ML-DFT-r2SCAN gives the largely disordered iridium–amorphous hafnium silicate interface (remark: a learned potential made the glass) a unrelaxed work of separation of 0.84 J/m².
ML-DFT-r2SCAN predicts that the Hf3V–amorphous zirconia interface (remark: a learned potential made the glass) has a unrelaxed work of separation of 4.60 J/m².
ML-DFT-r2SCAN gives largely disordered AlAu on amorphous Al2O3 with 7 O/nm² between them (remark: a learned potential made the glass) a unrelaxed work of separation of 3.47 J/m².
ML-DFT-r2SCAN predicts that the crystalline TiV–amorphous silica interface (remark: a learned potential made the glass) has a unrelaxed work of separation of 3.41 J/m².
ML-DFT-r2SCAN predicts that the Co3Nb–amorphous hafnium oxide interface, interfacial oxygen 4.5 nm⁻² (remark: a learned potential made the glass) has a unrelaxed work of separation of 3.23 J/m².
ML-DFT-r2SCAN predicts that the Ga3Ni–amorphous zirconia interface (remark: a learned potential made the glass) has a unrelaxed work of separation of 0.73 J/m².
ML-DFT-r2SCAN predicts that Ni3Ir on amorphous SiO2 (remark: a learned potential made the glass) has a unrelaxed work of separation of 0.81 J/m².
ML-DFT-r2SCAN predicts that the crystalline YAl–amorphous alumina interface (remark: a learned potential made the glass) has a unrelaxed work of separation of 3.05 J/m².
ML-DFT-r2SCAN gives the largely disordered CaW–amorphous alumina interface, interfacial oxygen 4.5 nm⁻² (remark: a learned potential made the glass) a unrelaxed work of separation of 2.80 J/m².
ML-DFT-r2SCAN predicts that AuNb on amorphous HfSiO4 with 2 O/nm² between them (remark: a learned potential made the glass) has a unrelaxed work of separation of 1.27 J/m².
ML-DFT-r2SCAN gives crystalline IrRu on amorphous ZrO2 (remark: a learned potential made the glass) a unrelaxed work of separation of 1.63 J/m².
ML-DFT-r2SCAN predicts that the MoTc–amorphous alumina interface (remark: a learned potential made the glass) has a unrelaxed work of separation of 2.29 J/m².
ML-DFT-r2SCAN predicts that the crystalline Zr3WN4–amorphous hafnium silicate interface (remark: a learned potential made the glass) has a unrelaxed work of separation of 0.92 J/m².
ML-DFT-r2SCAN gives MgPd on amorphous Al2O3 (remark: a learned potential made the glass) a unrelaxed work of separation of 1.63 J/m².
ML-DFT-r2SCAN gives the La3Re–amorphous alumina interface (remark: a learned potential made the glass) a unrelaxed work of separation of 2.80 J/m².
ML-DFT-r2SCAN gives the Ti3Lu–amorphous alumina interface, interfacial oxygen 7 nm⁻² (remark: a learned potential made the glass) a unrelaxed work of separation of 2.73 J/m².
ML-DFT-r2SCAN predicts that the Hf3Lu–amorphous alumina interface (remark: a learned potential made the glass) has a unrelaxed work of separation of 3.86 J/m².
ML-DFT-r2SCAN gives the W3La–amorphous zirconia interface (remark: a learned potential made the glass) a unrelaxed work of separation of 3.01 J/m².
ML-DFT-r2SCAN gives BaMo on amorphous HfO2 with 2 O/nm² between them (remark: a learned potential made the glass) a unrelaxed work of separation of 2.48 J/m².
ML-DFT-r2SCAN predicts that Tc3Ir on amorphous ZrO2 with 4.5 O/nm² between them (remark: a learned potential made the glass) has a unrelaxed work of separation of 2.80 J/m².
ML-DFT-r2SCAN predicts that the V3Ir–amorphous alumina interface (remark: a learned potential made the glass) has a unrelaxed work of separation of 2.72 J/m².
ML-DFT-r2SCAN predicts that the Ge3Zr–amorphous silica interface (remark: a learned potential made the glass) has a unrelaxed work of separation of 0.24 J/m².
ML-DFT-r2SCAN predicts that Ga3Ag on amorphous Al2O3 (remark: a learned potential made the glass) has a unrelaxed work of separation of 0.62 J/m².
ML-DFT-r2SCAN predicts that the crystalline Hf3TaN4–amorphous zirconia interface (remark: a learned potential made the glass) has a unrelaxed work of separation of 1.61 J/m².
ML-DFT-r2SCAN gives the crystalline W3Pt–amorphous alumina interface, interfacial oxygen 7 nm⁻² (remark: a learned potential made the glass) a unrelaxed work of separation of 1.64 J/m².
ML-DFT-r2SCAN predicts that the nickel antimonide–amorphous hafnium silicate interface (remark: a learned potential made the glass) has a unrelaxed work of separation of 0.08 J/m².
ML-DFT-r2SCAN gives crystalline Nb3VN4 on amorphous HfSiO4 with 2 O/nm² between them (remark: a learned potential made the glass) a unrelaxed work of separation of 2.09 J/m².
ML-DFT-r2SCAN gives LaRh on amorphous Al2O3 (remark: a learned potential made the glass) a unrelaxed work of separation of 2.33 J/m².
ML-DFT-r2SCAN predicts that the largely disordered PtZr–amorphous alumina interface (remark: a learned potential made the glass) has a unrelaxed work of separation of 3.63 J/m².
ML-DFT-r2SCAN gives the VGa–amorphous hafnium oxide interface, interfacial oxygen 2 nm⁻² (remark: a learned potential made the glass) a unrelaxed work of separation of 2.03 J/m².
ML-DFT-r2SCAN gives the AuCo–amorphous silica interface (remark: a learned potential made the glass) a unrelaxed work of separation of 0.07 J/m².
ML-DFT-r2SCAN predicts that the TiSi3–amorphous silica interface (remark: a learned potential made the glass) has a unrelaxed work of separation of 0.63 J/m².